monoclinic Rb2Ag2US4 (rubidium silver uranium sulfide) (C2/m, monoclinic); ML-r²SCAN+rVV10; predicted band-gap energy (incl. SOC): 0.48 eV